Machine-learning estimates, not calculations

{"compound": "monoclinic ZrO2", "space_group": "P21/c", "system": "substitutional N on the O site adjacent to substitutional C on the Zr site (N(O)–C(Zr))", "method": "estimated hybrid DFT (HSE06)", "remark": "shallow levels aren't counted", "trap level E_t − E_v (3-/5-) [eV]": 5.18}